Approximate values from a learned model for real and hypothetical materials (not calculations)

When Ta4NbV3Si9Se34 (P-6m2, no. 187) is calculated with ML-r²SCAN+rVV10 (remark: without LO-TO splitting), the highest-frequency Γ mode without LO–TO splitting is 518 cm-1.